Learned estimates of DFT results for materials that may not exist (not calculations):

ML-DD-RSH-CAM predicts that zinc incorporated on the calcium sublattice in CaO3Si (space group No. 2) (remark: further charges may be stable) has a transition level above valence band (0/-1) of 7.4 eV.
ML-r2SCAN+rVV10 predicts that BiCsI6Sn (space group No. 149) has a formation energy of -0.8 eV/atom.
ML-GW (G0W0 from r2SCAN) predicts that BaGeO6SrZr (space group No. 216) has a predicted band gap of 6.5 eV.
ML-r2SCAN meta-GGA gives MnPtGe (space group F-43m) a formation energy of -0.5 eV/atom.
ML-r2SCAN meta-GGA gives melt-quenched amorphous Fe63Ni19Ti14Al4 (remark: a learned potential made the glass; the modulus is about 15% above a fully relaxed glass's) a Young's modulus of 134 GPa.
ML-r2SCAN meta-GGA gives the amorphous SiO2/HfO2 interface modified by an oxide layer of 75 at.% Mg and 25 at.% In on a cation basis (remark: a learned potential made the glass; this method failed a lab check; the HfO2 is largely crystalline) a threshold shift of -0.32 V.
ML-r2SCAN+rVV10 predicts that monolayer GaS on Ta(111) has a unrelaxed work of separation of 5.8 J/m².
ML-HSE06 hybrid DFT gives a (001)-oriented surface of Ge2O6Ti (space group No. 15) (from the bulk band edges) an ionization energy of 9.4 eV.